Machine-learning estimates, not calculations

Calculations on a B substitutional on Si next to a vanadium substitutional on Si in zinc-blende SiC with ML-estimated hybrid DFT (HSE06) yield an association energy (B_{Si}^- + vanadium_{Si}^0 ⇌ (B_{Si}–vanadium_{Si})^-, positive means attraction) of 0.13 eV.

Calculations on Si on Hf's site next to interstitial C in HfO2 (Pca21) with surrogate hybrid DFT (HSE06) (remark: shallow levels aren't counted) yield a (2-/3-) thermodynamic transition level above the valence band edge of 5.52 eV.